Surrogate-model predictions

crystal	space group	case	functional	remark	result
hexagonal BN	-	aluminum dopant on a boron site adjacent to a niobium dopant on a boron site	ML-predicted HSE	-	pairing energy (energy released on pairing) for neutral defects 0.61 eV
4H-SiC	-	cobalt hopping between interstitial positions, q = +2	estimated r²SCAN	-	migration barrier 2.36 eV
bixbyite In2O3	Ia-3	vacant indium site adjacent to an interstitial cobalt atom	surrogate HSE	shallow levels aren't counted	(+1/0) charge transition level above the VBM 1.56 eV
zincblende GaAs	F-43m	manganese dopant on a gallium site adjacent to a vacant gallium site	ML-HSE	-	pairing energy (energy released on pairing) for Mn(Ga)′ + Va(Ga)′′ ⇌ (Mn(Ga)-Va(Ga))′′′ -0.1 eV
β-Ga2O3	-	magnesium dopant on a gallium site adjacent to a tungsten dopant on a gallium site	ML-estimated HSE	shallow levels aren't counted	(+1/0) charge transition level below the CBM 1.37 eV
monoclinic HfO2	P2_1/c	interstitial copper atom adjacent to an interstitial sodium atom	ML-HSE	-	pairing energy (energy released on pairing) for Cu(i)′ + Na(i)^× ⇌ (Cu(i)-Na(i))′ 0.48 eV
wurtzite GaN	-	hafnium dopant on a gallium site adjacent to a molybdenum dopant on a gallium site	ML-predicted HSE	shallow levels aren't counted	(+3/+2) charge transition level above the VBM 1.01 eV
diamond cubic Si	Fd-3m	germanium substitutional adjacent to a vanadium substitutional	estimated HSE	shallow levels aren't counted	(+1/0) charge transition level above the VBM 0.62 eV
α-Ge	-	tungsten substitutional adjacent to an interstitial chromium atom	estimated HSE	shallow levels aren't counted	(+1/0) charge transition level above the VBM 0.62 eV
monoclinic ZrO2	P2_1/c	sulfur dopant on an oxygen site adjacent to a tungsten dopant on a zirconium site	ML-estimated HSE	-	pairing energy (energy released on pairing) for S(O)′ + W(Zr)′ ⇌ (S(O)-W(Zr))′′ 0.92 eV
α-Al2O3	R-3c	arsenic dopant on an aluminum site adjacent to a hafnium dopant on an aluminum site	estimated HSE	shallow levels aren't counted	(+3/+1) charge transition level above the VBM 3.17 eV
low quartz (SiO2)	-	zinc dopant on a silicon site adjacent to an interstitial beryllium atom	ML-HSE	shallow levels aren't counted	(−1/−2) charge transition level above the VBM 6.57 eV